These calculated values have been blurred a little, so none is exact

[approximate HSE06] monoclinic HfO2 (P21/c), Ta in place of one Hf atom beside a C atom occupying an O site: binding energy (positive if they attract) (Fermi level at mid-gap) = 1.1 eV